Predictions of a model fitted to DFT for known or invented materials

ML-r2SCAN predicts that hexagonal vanadium titanium arsenide V6TiAs2 [#189] has a Young's modulus of 191 GPa.